{"compound": "vanadium aluminum carbide (0001) contact on beryllium sulfide (110)", "method": "ML-r2SCAN+rVV10 with HSE06 band edges", "remark": "this method failed a lab check", "n-type Schottky barrier [eV]": 1.1}
{"compound": "LuPd(100) contact on cubic zinc sulfide (110), lattice match 2", "method": "ML-r2SCAN+rVV10 with HSE06 band edges", "remark": "this method failed a lab check", "n-type Schottky barrier [eV]": 1.0}
{"compound": "monoclinic molybdenum dioxide (010) contact on barium indate (100)", "method": "ML-r2SCAN+rVV10 with HSE06 band edges", "remark": "this method failed a lab check", "n-type Schottky barrier [eV]": 0.8}
{"compound": "erbium arsenide (100) contact on magnesium dititanate (001)", "method": "ML-r2SCAN+rVV10 with HSE06 band edges", "remark": "this method failed a lab check; 4f levels left out", "n-type Schottky barrier [eV]": 0.7}
{"compound": "titanium monoboride (001) contact on nickel oxide (100)", "method": "ML-r2SCAN+rVV10 with HSE06 band edges", "remark": "this method failed a lab check", "n-type Schottky barrier [eV]": 2.2}
{"compound": "YZn(110) contact on strontium tungstate (101)", "method": "ML-r2SCAN+rVV10 with HSE06 band edges", "remark": "this method failed a lab check", "n-type Schottky barrier [eV]": 0.6}
{"compound": "iridium oxide (110) contact on indium borate (10-11)", "method": "ML-r2SCAN+rVV10 with HSE06 band edges", "remark": "this method failed a lab check", "n-type Schottky barrier [eV]": 2.2}
{"compound": "iron(111) contact on lutetium tantalate (11-1)", "method": "ML-r2SCAN+rVV10 with HSE06 band edges", "remark": "this method failed a lab check", "n-type Schottky barrier [eV]": 1.4}
{"compound": "tetragonal yttrium disilicide (101) contact on rhombohedral gallium oxide (0001)", "method": "ML-r2SCAN+rVV10 with HSE06 band edges", "remark": "this method failed a lab check", "n-type Schottky barrier [eV]": 0.6}
{"compound": "ruthenium aluminide (100) contact on lanthanum vanadate (010)", "method": "ML-r2SCAN+rVV10 with HSE06 band edges", "remark": "this method failed a lab check", "n-type Schottky barrier [eV]": 1.0}
{"compound": "P4/mmm SrNb4O6(001) on F-43m AlAs(110)", "method": "ML-r2SCAN+rVV10 with HSE06 band edges", "remark": "this method failed a lab check", "n-type Schottky barrier [eV]": 0.7}
{"compound": "platinum(100) contact on BaAgP(0001)", "method": "ML-r2SCAN+rVV10 with HSE06 band edges", "remark": "this method failed a lab check", "n-type Schottky barrier [eV]": 0.9}
{"compound": "pentatungsten trisilicide (100) contact on rhombohedral molybdenum disulfide (0001)", "method": "ML-r2SCAN+rVV10 with HSE06 band edges", "remark": "this method failed a lab check", "n-type Schottky barrier [eV]": 0.5}
{"compound": "Pm-3m LaZn(110) on P-3m1 Ge2Sb2Te5(0001)", "method": "ML-r2SCAN+rVV10 with HSE06 band edges", "remark": "this method failed a lab check", "n-type Schottky barrier [eV]": 0.0}
{"compound": "palladium silicide (0001) contact on praseodymium scandate (100)", "method": "ML-r2SCAN+rVV10 with HSE06 band edges", "remark": "this method failed a lab check; 4f levels left out", "n-type Schottky barrier [eV]": 2.4}
{"compound": "I4/mmm TiAl3(101) on R-3m YOF(0001)", "method": "ML-r2SCAN+rVV10 with HSE06 band edges", "remark": "this method failed a lab check", "n-type Schottky barrier [eV]": 1.9}